Neural-network predictions (not calculations):

ML-r2SCAN run on crystalline Hf₃YC₄ deposited on HfO₂, interfacial oxygen 2 nm⁻² (remark: a learned potential made the glass) finished: work of adhesion W_ad for rigid separation = 3.95 J m⁻²
ML-r2SCAN run on NbV on amorphous HfO2 with 7 O/nm² between them (remark: a learned potential made the glass) finished: work of adhesion W_ad for rigid separation = 2.99 J m⁻²
ML-r2SCAN run on crystalline YN deposited on ZrO₂, interfacial oxygen 7 nm⁻² (remark: a learned potential made the glass) finished: work of adhesion W_ad for rigid separation = 3.56 J m⁻²
ML-r2SCAN run on Sr₃Sb deposited on Al₂O₃ (remark: a learned potential made the glass) finished: work of adhesion W_ad for rigid separation = 2.39 J m⁻²
ML-r2SCAN run on Pb₃Zn deposited on HfO₂, interfacial oxygen 7 nm⁻² (remark: a learned potential made the glass) finished: work of adhesion W_ad for rigid separation = 2.93 J m⁻²
ML-r2SCAN run on Mg₃Y deposited on HfO₂ (remark: a learned potential made the glass) finished: work of adhesion W_ad for rigid separation = 2.32 J m⁻²
ML-r2SCAN run on Ni₃Al deposited on ZrO₂ (remark: a learned potential made the glass) finished: work of adhesion W_ad for rigid separation = 2.04 J m⁻²
ML-r2SCAN run on crystalline Ta₃NbC₄ deposited on HfO₂ (remark: a learned potential made the glass) finished: work of adhesion W_ad for rigid separation = 1.88 J m⁻²
ML-r2SCAN run on CrW on amorphous Al2O3 (remark: a learned potential made the glass) finished: work of adhesion W_ad for rigid separation = 2.53 J m⁻²
ML-r2SCAN run on crystalline Ta3AlN4 on amorphous ZrO2 with 2 O/nm² between them (remark: a learned potential made the glass) finished: work of adhesion W_ad for rigid separation = 3.46 J m⁻²
ML-r2SCAN run on crystalline NbZrC₂ deposited on Al₂O₃, interfacial oxygen 2 nm⁻² (remark: a learned potential made the glass) finished: work of adhesion W_ad for rigid separation = 2.76 J m⁻²
ML-r2SCAN run on crystalline Lu₃W deposited on ZrO₂ (remark: a learned potential made the glass) finished: work of adhesion W_ad for rigid separation = 4.98 J m⁻²
ML-r2SCAN run on crystalline Ag₃LaC₄ deposited on Al₂O₃ (remark: a learned potential made the glass) finished: work of adhesion W_ad for rigid separation = 1.41 J m⁻²
ML-r2SCAN run on crystalline ScTaN2 on amorphous ZrO2 with 2 O/nm² between them (remark: a learned potential made the glass) finished: work of adhesion W_ad for rigid separation = 4.21 J m⁻²
ML-r2SCAN run on crystalline SrPt deposited on HfO₂ (remark: a learned potential made the glass) finished: work of adhesion W_ad for rigid separation = 2.52 J m⁻²
ML-r2SCAN run on crystalline Nb₃ZnN₄ deposited on ZrO₂, interfacial oxygen 7 nm⁻² (remark: a learned potential made the glass) finished: work of adhesion W_ad for rigid separation = 4.31 J m⁻²
ML-r2SCAN run on crystalline MoPd deposited on SiO₂ (remark: a learned potential made the glass) finished: work of adhesion W_ad for rigid separation = 1.00 J m⁻²
ML-r2SCAN run on largely disordered Pt₃Y deposited on HfO₂ (remark: a learned potential made the glass) finished: work of adhesion W_ad for rigid separation = 3.09 J m⁻²
ML-r2SCAN run on Pt₃W deposited on ZrO₂ (remark: a learned potential made the glass) finished: work of adhesion W_ad for rigid separation = 1.92 J m⁻²
ML-r2SCAN run on W3Si on amorphous Al2O3 (remark: a learned potential made the glass) finished: work of adhesion W_ad for rigid separation = 1.56 J m⁻²
ML-r2SCAN run on LaMg deposited on Al₂O₃, interfacial oxygen 4.5 nm⁻² (remark: a learned potential made the glass) finished: work of adhesion W_ad for rigid separation = 2.79 J m⁻²
ML-r2SCAN run on largely disordered Hf₃Be deposited on HfO₂, interfacial oxygen 4.5 nm⁻² (remark: a learned potential made the glass) finished: work of adhesion W_ad for rigid separation = 3.63 J m⁻²
ML-r2SCAN run on BeZr deposited on Al₂O₃, interfacial oxygen 7 nm⁻² (remark: a learned potential made the glass) finished: work of adhesion W_ad for rigid separation = 2.41 J m⁻²
ML-r2SCAN run on crystalline Hf₃TaC₄ deposited on HfO₂ (remark: a learned potential made the glass) finished: work of adhesion W_ad for rigid separation = 1.99 J m⁻²
ML-r2SCAN run on Ag3Ir on amorphous ZrO2 (remark: a learned potential made the glass) finished: work of adhesion W_ad for rigid separation = 0.59 J m⁻²
ML-r2SCAN run on AlAu deposited on Al₂O₃, interfacial oxygen 4.5 nm⁻² (remark: a learned potential made the glass) finished: work of adhesion W_ad for rigid separation = 3.06 J m⁻²
ML-r2SCAN run on crystalline W₃HfC₄ deposited on HfO₂ (remark: a learned potential made the glass) finished: work of adhesion W_ad for rigid separation = 1.98 J m⁻²
ML-r2SCAN run on Ba₃Re deposited on HfSiO₄ (remark: a learned potential made the glass) finished: work of adhesion W_ad for rigid separation = 2.48 J m⁻²
ML-r2SCAN run on largely disordered Be₃Ni deposited on ZrO₂ (remark: a learned potential made the glass) finished: work of adhesion W_ad for rigid separation = 3.46 J m⁻²
ML-r2SCAN run on crystalline TaAlN₂ deposited on ZrO₂ (remark: a learned potential made the glass) finished: work of adhesion W_ad for rigid separation = 2.73 J m⁻²
ML-r2SCAN run on PtSi on amorphous ZrO2 (remark: a learned potential made the glass) finished: work of adhesion W_ad for rigid separation = 1.91 J m⁻²
ML-r2SCAN run on Ti₃Be deposited on HfO₂ (remark: a learned potential made the glass) finished: work of adhesion W_ad for rigid separation = 4.04 J m⁻²